# Predictions of a model fitted to DFT for materials that may not exist (not calculations)

We ran ML-r²SCAN on SnTi₃K₂Cs₁₀O₁₄ (P1) (remark: without LO-TO splitting) and found that its highest-frequency Γ mode without LO–TO splitting is 783 cm⁻¹.

When Al₂NiS₄ (P3̄m1) is calculated with ML-r2SCAN+rVV10 (remark: without LO-TO splitting), the highest-frequency Γ mode without LO–TO splitting is 574 cm⁻¹.

We ran ML-r2SCAN+rVV10 on SrBa₅S₆ (C2/m) (remark: without LO-TO splitting) and found that its highest-frequency Γ mode without LO–TO splitting is 230 cm⁻¹.

When Hf₃GeS₈O₃₂ (R3) is calculated with ML-r²SCAN (remark: without LO-TO splitting), the highest-frequency Γ mode without LO–TO splitting is 1363 cm⁻¹.

When AlYSr₂O₅ (Cmc2₁) is calculated with ML-r2SCAN+U (remark: without LO-TO splitting), the highest-frequency Γ mode without LO–TO splitting is 788 cm⁻¹.

When Y₇Li₃N₈ (P6₃mc) is calculated with ML-r²SCAN (remark: without LO-TO splitting), the highest-frequency Γ mode without LO–TO splitting is 669 cm⁻¹.

We ran ML-r2SCANh on VLiO₃ (R3c) (remark: without LO-TO splitting) and found that its highest-frequency Γ mode without LO–TO splitting is 942 cm⁻¹.

We ran ML-r²SCAN on Sr2MgAsN (P21/m) (remark: without LO-TO splitting) and found that its highest-frequency Γ mode without LO–TO splitting is 521 cm⁻¹.

When PtSrCuO₄ (Imma) is calculated with ML-PBEsol+U (remark: without LO-TO splitting), the highest-frequency Γ mode without LO–TO splitting is 624 cm⁻¹.

We ran ML-r²SCAN on GaBa₄Si₃ (Pm) (remark: without LO-TO splitting) and found that its highest-frequency Γ mode without LO–TO splitting is 316 cm⁻¹.

We ran ML-r²SCAN on HfGaTe₈Pt₂ (P1̄) (remark: without LO-TO splitting) and found that its highest-frequency Γ mode without LO–TO splitting is 203 cm⁻¹.

We ran ML-r²SCAN on Ti₄La₂LiNaO₁₂ (P1) (remark: without LO-TO splitting) and found that its highest-frequency Γ mode without LO–TO splitting is 854 cm⁻¹.

We ran ML-r²SCAN on Ga₃InSi₆N₁₂ (P3₁12) (remark: without LO-TO splitting) and found that its highest-frequency Γ mode without LO–TO splitting is 1024 cm⁻¹.

When SrIn2As2 (P63/mmc) is calculated with ML-r²SCAN (remark: without LO-TO splitting), the highest-frequency Γ mode without LO–TO splitting is 205 cm⁻¹.

We ran ML-r²SCAN on Mg₂Li₃H₃F₁₀ (R3̄m) (remark: without LO-TO splitting) and found that its highest-frequency Γ mode without LO–TO splitting is 2357 cm⁻¹.

We ran ML-r²SCAN on C13H18O3 (P21) (remark: without LO-TO splitting) and found that its highest-frequency Γ mode without LO–TO splitting is 3174 cm⁻¹.

We ran ML-r²SCAN on Ti15Mo6Al7 (R-3m) (remark: without LO-TO splitting) and found that its highest-frequency Γ mode without LO–TO splitting is 375 cm⁻¹.

When H₁₂RuC₄SO₄ (P4̄2m) is calculated with ML-r²SCAN (remark: without LO-TO splitting), the highest-frequency Γ mode without LO–TO splitting is 3307 cm⁻¹.

When ZnYLi₄P₃ (R3m) is calculated with ML-PBEsol+U (remark: without LO-TO splitting), the highest-frequency Γ mode without LO–TO splitting is 426 cm⁻¹.

When Sc2InPuO8 (P-6) is calculated with ML-r2SCAN+U (remark: without LO-TO splitting), the highest-frequency Γ mode without LO–TO splitting is 750 cm⁻¹.

We ran ML-r²SCAN on GaAlAs2O8 (P-31m) (remark: without LO-TO splitting) and found that its highest-frequency Γ mode without LO–TO splitting is 887 cm⁻¹.

When NbHfAcO₆ (P2₁/c) is calculated with ML-PBE0 (remark: without LO-TO splitting), the highest-frequency Γ mode without LO–TO splitting is 817 cm⁻¹.

We ran ML-r2SCAN+U on Sr₇CrLa₆O₁₈ (P1̄) (remark: without LO-TO splitting) and found that its highest-frequency Γ mode without LO–TO splitting is 586 cm⁻¹.

We ran ML-r²SCAN on NiTiSi (Pnma) (remark: without LO-TO splitting) and found that its highest-frequency Γ mode without LO–TO splitting is 439 cm⁻¹.